{"compound": "MnFe2Pd7Pt4", "space_group": "I4/mmm", "method": "ML-r2SCAN meta-GGA", "Poisson ratio": 0.338}
{"compound": "Pt2PdMn", "space_group": "#123", "method": "ML-r2SCAN meta-GGA", "Poisson ratio": 0.329}
{"compound": "C8H12CdN6S4", "space_group": "P21/c", "method": "ML-r2SCAN+rVV10", "Poisson ratio": 0.312}
{"compound": "Nd2Zn5NiGe2Pd2", "space_group": "#194", "method": "ML-r2SCAN meta-GGA", "Poisson ratio": 0.312}
{"compound": "Ho2Ge3Se6", "space_group": "R3m", "method": "ML-r2SCAN+rVV10", "Poisson ratio": 0.267}
{"compound": "Ga2NbSe4O2", "space_group": "#174", "method": "ML-r2SCAN+rVV10", "Poisson ratio": 0.289}
{"compound": "ordered BaS0.75Se0.25", "space_group": "#47", "method": "ML-r2SCAN+rVV10", "Poisson ratio": 0.257}
{"compound": "ordered SrTe0.75S0.25", "space_group": "#47", "method": "ML-r2SCAN+rVV10", "Poisson ratio": 0.236}
{"compound": "Y4SiSeTe2", "space_group": "#10", "method": "ML-r2SCAN meta-GGA", "Poisson ratio": 0.238}
{"compound": "Hf2ZnIrO6", "space_group": "I4/m", "method": "ML-r2SCAN meta-GGA", "Poisson ratio": 0.361}
{"compound": "Al8Ac3SrBa4", "space_group": "#215", "method": "ML-r2SCAN meta-GGA", "Poisson ratio": 0.224}
{"compound": "MgY3O", "space_group": "#221", "method": "ML-r2SCAN meta-GGA", "Poisson ratio": 0.218}
{"compound": "ordered Mg3Ge0.75Sn0.25", "space_group": "#123", "method": "ML-r2SCAN meta-GGA", "Poisson ratio": 0.234}
{"compound": "RhBiBa2O6", "space_group": "#225", "method": "ML-r2SCAN meta-GGA", "Poisson ratio": 0.286}
{"compound": "MgLi6Sn", "space_group": "Fmmm", "method": "ML-r2SCAN meta-GGA", "Poisson ratio": 0.213}
{"compound": "NbCu4Zn3", "space_group": "R-3m", "method": "ML-r2SCAN meta-GGA", "Poisson ratio": 0.369}
{"compound": "Zr2Si4As2Pb", "space_group": "P-62m", "method": "ML-r2SCAN meta-GGA", "Poisson ratio": 0.261}
{"compound": "Sc2NbNi", "space_group": "C2/m", "method": "ML-r2SCAN meta-GGA", "Poisson ratio": 0.329}
{"compound": "VAg3S4", "space_group": "#215", "method": "ML-r2SCAN+rVV10", "Poisson ratio": 0.351}
{"compound": "Th5PtCu4", "space_group": "P4/mmm", "method": "ML-r2SCAN meta-GGA", "Poisson ratio": 0.370}
{"compound": "Sc2CuBa6N", "space_group": "#216", "method": "ML-r2SCAN meta-GGA", "Poisson ratio": 0.299}
{"compound": "GaMn5", "space_group": "#65", "method": "ML-r2SCAN meta-GGA", "Poisson ratio": 0.223}
{"compound": "TiMnAgS4", "space_group": "#74", "method": "ML-r2SCAN meta-GGA", "Poisson ratio": 0.381}
{"compound": "TiNiSrTe3", "space_group": "#11", "method": "ML-r2SCAN meta-GGA", "Poisson ratio": 0.268}